Properties predicted by machine learning for known or invented materials.

According to ML-r2SCAN+rVV10, ordered LiHfAgTe1.5Se1.5 (P2_1) has a hole mass of 0.5 m_e.